# Approximate values from a learned model for materials that may not exist

RbNaLa2Te4 in Cmcm | ML-r2SCAN+rVV10 | predicted least direct gap with spin-orbit coupling: 1.50 eV
BP$_2$O$_6$Ir in No. 15 | ML-r2SCAN+rVV10 | predicted least direct gap with spin-orbit coupling: 2.23 eV